Estimates for ideal, clean interfaces

Task: estimate the estimated r2SCAN+rVV10 result for Pd<sub>2</sub>B(010) [Pnnm] covered by NiSi(111) [Pnma].
Answer: work per unit area to separate the interface into two free surfaces 3.2 J/m²

Task: estimate the estimated r2SCAN+rVV10 result for Ti<sub>8</sub>Se<sub>3</sub>(20-1) [C2/m] covered by V<sub>3</sub>S(110) [I-42m].
Answer: work per unit area to separate the interface into two free surfaces 3.8 J/m²

Q: What does estimated r2SCAN+rVV10 give for Pm-3m ZrRh3(111) on P63/mmc Ti2GaN(0001)?
A: The work per unit area to separate the interface into two free surfaces is 5.4 J/m².

Q: What does estimated r2SCAN+rVV10 give for TbHg(111) [Pm-3m] covered by Ag(111) [Fm-3m]?
A: The work per unit area to separate the interface into two free surfaces is 1.9 J/m².

Task: estimate the estimated r2SCAN+rVV10 result for CdCl<sub>2</sub>(0001) [R-3m] covered by SmRh(110) [Pm-3m] (remark: this method failed a lab check: work of separation).
Answer: work per unit area to separate the interface into two free surfaces 0.9 J/m²

Task: estimate the estimated r2SCAN+rVV10 result for RbLuS<sub>2</sub>(0001) [R-3m] covered by Nd<sub>2</sub>O<sub>3</sub>(0001) [P-3m1].
Answer: work per unit area to separate the interface into two free surfaces 0.2 J/m²

Q: What does estimated r2SCAN+rVV10 give for TiO<sub>2</sub>(101) [P4<sub>2</sub>/mnm] covered by Pt<sub>2</sub>Si(101) [I4/mmm] (remark: this method failed a lab check: work of separation)?
A: The work per unit area to separate the interface into two free surfaces is 0.8 J/m².

Q: What does estimated r2SCAN+rVV10 give for Ga<sub>2</sub>AsP(001) [P-4m2] [zincblende (100)] covered by KH(100) [Fm-3m]?
A: The work per unit area to separate the interface into two free surfaces is 0.8 J/m².

Q: What does estimated r2SCAN+rVV10 give for ZrS<sub>3</sub>(001) [P2<sub>1</sub>/m] covered by Y<sub>2</sub>C(0001) [R-3m] (remark: this method failed a lab check: work of separation)?
A: The work per unit area to separate the interface into two free surfaces is 2.9 J/m².

Task: estimate the estimated r2SCAN+rVV10 result for Pm-3m VIr3(110) on P6/mmm NdGa2(0001).
Answer: work per unit area to separate the interface into two free surfaces 4.5 J/m²

Q: What does estimated r2SCAN+rVV10 give for MoS<sub>2</sub>(0001) [P6<sub>3</sub>/mmc] covered by YSi(111) [Cmcm] (remark: this method failed a lab check: work of separation)?
A: The work per unit area to separate the interface into two free surfaces is 0.7 J/m².

Task: estimate the estimated r2SCAN+rVV10 result for Pm-3m BaMoO3(100) on Fd-3m Si(100) (remark: this method failed a lab check: work of separation).
Answer: work per unit area to separate the interface into two free surfaces 2.7 J/m²

Task: estimate the estimated r2SCAN+rVV10 result for P63/mmc AuSn(10-10) on C2/m NbSb2(001).
Answer: work per unit area to separate the interface into two free surfaces 1.9 J/m²

Q: What does estimated r2SCAN+rVV10 give for R-3 YI3(0001) on Fd-3m C(111)?
A: The work per unit area to separate the interface into two free surfaces is 0.5 J/m².

Q: What does estimated r2SCAN+rVV10 give for Tl(0001) on NbB(010) (CrB structure) (remark: this method has passed no lab check, and failed one on pairs that react)?
A: The reversible work per unit area to separate the interface into two free surfaces is 2.3 J/m².

Q: What does estimated r2SCAN+rVV10 give for NiO(100) [Fm-3m] covered by PdF<sub>4</sub>(010) [Fdd2]?
A: The work per unit area to separate the interface into two free surfaces is 1.9 J/m².